β-Al0.25In0.5Ga1.25O3/β-Al0.75In0.5Ga0.75O3, coherently strained to (010)-oriented β-Al0.5Ga1.5O3 was studied in an ML model of a dielectric-dependent hybrid + SOC (remark: this method failed a lab check), where its valence band offset (first layer relative to the second layer) equals 0.10 eV.
Within ML-r²SCAN+D3, amorphous Ga20As9Te40Se31 (remark: a learned potential made the glass) is found to have a per-atom formation energy of -0.19 eV per atom.
Within ML-r²SCAN+rVV10, amorphous Zn69Al18Zr13 oxide (remark: a learned potential made the glass) is found to have a mass density of 5.04 g/cm³.
K incorporated on the Ba sublattice in Ba3In2P4 (space group C2/c) (in the growth that favours it most) was studied in ML-r²SCAN+rVV10 with HSE06 band edges (remark: further charges may be stable), where its formation energy with the Fermi level at midgap equals 0.03 eV.
P on Si's site in CdZnSi2As4 (space group I-4) was studied in ML-HSE (remark: further charges may be stable), where its charge-state transition level (0/-1) referenced to the VBM equals 1.56 eV.
Within ML-r²SCAN with HSE06's shift, amorphous Ge8Si31P20Se41 (remark: a learned potential made the glass; this method failed a lab check) is found to have an estimated optical band gap Eg from the Tauc plot of 1.73 eV.
Within ML-r²SCAN+rVV10, C14H14N2S3 (space group P-1) is found to have an effective mass of electrons of 4.8 m₀.
P63mc CdS(0001)A on Fm-3m Li2Se(111), fit 3 was studied in ML-r²SCAN+rVV10 with HSE06 band edges, where its valence band offset (film relative to the substrate) equals -0.02 eV.
Hf4TiO5 (space group P31m) was studied in ML-r²SCAN+U, where its enthalpy of formation equals -2.81 eV per atom.
Within ML-r²SCAN+rVV10, the AuGe2LaY2(0 0 1) surface (space group Pnma) is found to have a WF of 2.97 eV.
The (010) surface of PtAuBi4 (space group P21/c) was studied in ML-r²SCAN+rVV10, where its surface formation energy equals 0.72 J m⁻².
amorphous Ag53Se47 was studied in ML-r²SCAN+rVV10 (remark: a learned potential made the glass), where its mass density equals 7.14 g/cm³.